Machine-learning estimates, not calculations

1. rutile GeO₂, S_O–As_Ge complex: ML-estimated HSE pairing energy (> 0 is attractive) for (As_Ge-S_O)⁻¹ formed from As_Ge⁻¹ + S_O⁰ 0.54 eV
2. cubic diamond (C), N_C–Cl_C complex: surrogate HSE pairing energy (> 0 is attractive) for Fermi level in the middle of the gap 2.66 eV
3. zircon (ZrSiO₄), Feᵢ–Al_Si complex: estimated HSE pairing energy (> 0 is attractive) for (Al_Si-Feᵢ)⁺¹ formed from Al_Si⁻¹ + Feᵢ⁺² 1.2 eV
4. monoclinic HfO2 in P21/c, S on O's site next to interstitial Co: estimated HSE pairing energy (> 0 is attractive) for (S_O-Coᵢ)⁺⁴ formed from S_O⁺² + Coᵢ⁺² -0.54 eV
5. monoclinic InGaZnO₄ in P2/m, #10, Nᵢ–Al_In complex, atomically ordered alloy: surrogate HSE pairing energy (> 0 is attractive) for neutral defects 0.44 eV
6. alpha-quartz SiO2 in P3221, Al on Si's site next to a vacancy of Si: ML-HSE pairing energy (> 0 is attractive) for neutral defects 1.82 eV
7. diamond cubic Si in Fd-3m, Li on Si's site next to interstitial H: ML-predicted HSE pairing energy (> 0 is attractive) for (Li_Si-Hᵢ)⁺¹ formed from Li_Si⁰ + Hᵢ⁺¹ 1.29 eV
8. hexagonal BN, P_B–La_B complex: ML-estimated HSE pairing energy (> 0 is attractive) for neutral defects 1 eV
9. alpha-GaN, Si_N–Fe_Ga complex: surrogate HSE pairing energy (> 0 is attractive) for neutral defects 0.96 eV
10. 3C-SiC, Cl_C–Be_C complex: ML-estimated HSE pairing energy (> 0 is attractive) for neutral defects 3.96 eV
11. monoclinic HfZrO₄ in Pc, #7, Y_Hf–Be_Hf complex, atomically ordered alloy: ML-estimated HSE pairing energy (> 0 is attractive) for (Be_Hf-Y_Hf)⁻¹ formed from Be_Hf⁰ + Y_Hf⁻¹ 1.03 eV
12. α-Al2O3 in R-3c, Ge on Al's site next to interstitial Cu: ML-predicted HSE pairing energy (> 0 is attractive) for neutral defects 3.66 eV